ML-r2SCAN gives Mg6MnO8 (space group Fm-3m) an estimated bandgap of 3.25 eV.
ML-r²SCAN+U predicts that NaCrSi₂O₆ (space group P1̄, No. 2) (at T = 300 K) has a κL (isotopically pure) of 8.0 W m-1 K-1.
ML-r2SCAN gives SrLi₃LaAsRh₆ (space group P2/m, No. 10) a G of 42.2 GPa.
ML-r²SCAN with HSE06 band edges predicts that the Cr₃Ga/Ge(001) contact (remark: this method failed a lab check) has an Ec − EF at the interface of 0.56 eV.